We used a machine-learned model to estimate what the named method would give for every value below; these are not calculations or measurements. Some random noise has been added.

When the titanium (0001)/niobium monoxide (110) interface with 8.0 atoms/nm² of B (remark: this method has passed no lab check, and failed one on pairs that react) is treated with ML-predicted r2SCAN+rVV10, the relaxed work of adhesion is 3.9 J/m2.
Density functional theory with ML-predicted r2SCAN puts the interfacial dopant segregation energy for a single Pt interstitial at the junction of ruthenium (hcp) and germanium (111) (remark: an idealized interface) at -1.59 eV.
As for the complex formed when a single vanadium interstitial joins a cluster of two Ga substituted next to a vacancy in diamond-cubic germanium, the trap binding energy (last interstitial only, all species neutral, positive if trapped) with ML-predicted HSE06 comes out at 2.5 eV.
Using ML-predicted r2SCAN+rVV10, we find that the work of separation (relaxed, with the impurity staying on whichever surface gives the lower energy) for tin (100) deposited over C impurities at 6.6e14 cm⁻² on vanadium nitride (001) (remark: this method has passed no lab check, and failed one on pairs that react) is 1.0 J/m2.
For reference, the ML-predicted HSE06 binding energy (positive if they attract) (between neutral defects) for a pair made of an Al interstitial defect and Zr at the Ge position (Al_i–Zr_Ge) in zincblende SiGe (modeled as an ordered alloy) is 3.4 eV.
We consider a vacancy of O next to Fe on Ti's site in anatase TiO2 (I41/amd), for which the ML-predicted HSE06 binding energy (positive if they attract) (between neutral defects) is 3.34 eV.
